Machine-learning estimates, not calculations

- 4H-SiC, Si-site In with an adjacent Si vacancy carrying total charge -2: ML-predicted r2SCAN kinetic barrier to long-range diffusion 3.65 eV
- Ga2O3, Mo_Ga–V_Ga pair carrying total charge 0, β-phase: ML-estimated HSE06 long-range migration barrier 3.07 eV
- Al2O3 (R-3c), migration of interstitial W, corundum, charge 0: ML-predicted HSE06 kinetic barrier to long-range diffusion 2.57 eV
- SnO (P4/nmm), interstitial W atoms, q = +3, tetragonal: estimated HSE06 kinetic barrier to long-range diffusion 1.37 eV
- ZrO2, C(O) diffusing via V(O), q = -2, tetragonal: ML-predicted HSE06 hopping barrier for long-range diffusion 2.78 eV
- GaN (P63mc), diffusing H interstitials in charge state -1, wurtzite: estimated r2SCAN energy barrier for diffusion (excluding formation) 1.34 eV
- BeO, Cr_int in charge state +1, wurtzite: surrogate r2SCAN migration barrier 1.06 eV
- TiO2 (I41/amd), interstitial Mo diffusion, anatase, charge +6: ML-estimated r2SCAN migration barrier 2.22 eV
- ZnSe (F-43m), Ga migration by the interstitial mechanism, zinc-blende, charge +1: ML-predicted r2SCAN migration barrier 0.95 eV
- diamond, As on interstitial sites in charge state +1: estimated r2SCAN activation energy for migration 4.5 eV
- GeO2, Ag on interstitial sites carrying total charge +2, α-quartz: ML-r2SCAN migration enthalpy 0.33 eV
- ZnTe (F-43m), -1 state of Ta_Zn with a neighbouring V_Zn, zinc-blende: ML-estimated HSE06 migration barrier 1.54 eV
- ZrSiO4 (I41/amd), diffusing C interstitials in charge state +2, zircon-type: surrogate r2SCAN migration barrier 1.74 eV
- LiTaO3, Nb_int(+5), rhombohedral: surrogate r2SCAN rate-limiting migration barrier 3.92 eV
- AlAs (F-43m), O migration by the interstitial mechanism, zinc-blende, charge 0: surrogate r2SCAN long-range migration barrier 2.14 eV
- fcc Ir, vacancy-mediated Be_Ir (V_Ir partner): estimated r2SCAN migration energy 1.74 eV
- LaAlO3 (R-3c), migration of interstitial Pd, rhombohedral, charge +4: ML-estimated HSE06 migration barrier 2.52 eV
- wurtzite ZnO, Mo_Zn with a neighbouring V_Zn in the 0 charge state: estimated r2SCAN kinetic barrier to long-range diffusion 1.79 eV
- O₂Sn (P4₂/mnm), migration of the vanadium interstitial, rutile, 5+ charge state: ML-predicted r²SCAN migration barrier 0.71 eV
- GaSb (F-43m), Zr_Ga bound to a nearest-neighbour Ga vacancy carrying total charge +2, zinc-blende: ML-r2SCAN activation energy for migration 1.79 eV
- zinc-blende InP, Au_i, q = +1: ML-estimated r2SCAN hopping barrier for long-range diffusion 0.65 eV
- GaAs (F-43m), Sc migration by the interstitial mechanism, zinc-blende, charge +1: ML-r2SCAN kinetic barrier to long-range diffusion 1.49 eV
- WSe2, interstitial Zr atom [+1], bulk 2H: ML-HSE06 migration barrier 1.88 eV
- TiN, vacancy-assisted Mn on N sites (with V_N), rock-salt: ML-estimated r2SCAN migration energy 3.63 eV
- bulk 2H-MoS2, interstitial H atom, q = +1: ML-predicted HSE06 kinetic barrier to long-range diffusion 0.63 eV
- Si3N4 (P63/m), interstitial Fe diffusion, β-phase, charge +3: ML-estimated r2SCAN migration barrier 0.39 eV
- silicon, N substituting Si and migrating via a Si vacancy, q = +2: surrogate r2SCAN migration energy 2.77 eV
- HfSiO4, +1 state of interstitially diffusing N, zircon-type: ML-predicted HSE06 energy barrier for diffusion (excluding formation) 2.2 eV
- bulk 2H-WS2, As_i in the -1 charge state: ML-predicted r2SCAN migration barrier 0.99 eV
- fcc Pt, Co_Pt–V_Pt pair: surrogate r2SCAN migration barrier 1.34 eV
- Si2N2O, 0 state of N-site C with an adjacent N vacancy, orthorhombic: surrogate r2SCAN migration barrier 4.58 eV
- Sc2O3 (Ia-3), Sc-site Be with an adjacent Sc vacancy [-4], bixbyite: estimated HSE06 migration energy 1.96 eV